# Machine-learning estimates for real and hypothetical materials (not simulated directly)

formula, symmetry, functional, r2SCAN gap with SOC [eV]
TaCa2N3, Cmc2_1, ML-r2SCAN+SOC, 3.02
PtNp2Sr6Rb4K2O18, C2/c, ML-r2SCAN+SOC, 0.70
C6H4BrNiNO2, C2/c, ML-r2SCAN+SOC, 2.09
RhAg2TlI6, R-3, ML-r2SCAN+SOC, 0.97
Sn3Lu2CaS8, P2_1/c, ML-r2SCAN+SOC, 1.09
CsRb3HfO4, P-1, ML-r2SCAN+SOC, 3.30
C22H30O4S2Ge2, P-1, ML-r2SCAN+SOC, 2.81
ReRb2Cl6, Cmce, ML-r2SCAN+SOC, 1.78
Au6ZrWS8, F-43m, ML-r2SCAN+SOC, 1.11
BiAg4YLaAcSe8, P2/m, ML-r2SCAN+SOC, 0.84
ZnZr2K4Te6S, C2/m, ML-r2SCAN+SOC, 0.57
SrLa2(TeS6)(S2), P-1, ML-r2SCAN+SOC, 1.31
Bi4Te3Se3, Pmm2, ML-r2SCAN+SOC, 0.11
C15H16GaCl3O, P-1, ML-r2SCAN+SOC, 3.39
RbCs2AsCl6, Fm-3m, ML-r2SCAN+SOC, 3.62
CuYSrS3, Pnma, ML-r2SCAN+SOC, 1.44
Ga4CaBaO8, P-31m, ML-r2SCAN+SOC, 3.77
Al4ThC4, I4/m, ML-r2SCAN+SOC, 0.28
La4Te3S3, R3m, ML-r2SCAN+SOC, 1.32
BiPF8, P2_1/m, ML-r2SCAN+SOC, 5.16
C8H6Br2CdN4, Cmcm, ML-r2SCAN+SOC, 1.80
Sr2RuH6, Fm-3m, ML-r2SCAN+SOC, 2.55
Fr3B7O9S3, P63, ML-r2SCAN+SOC, 3.98
B7H26C20O3, Cm, ML-r2SCAN+SOC, 2.07